Machine-learning estimates, not calculations

compound & method & ideal work of separation [J/m2] \\
\hline
Fm-3m NdN(100)/Fm-3m MgO(100) junction & ML-predicted r²SCAN+rVV10 & 0.65 \\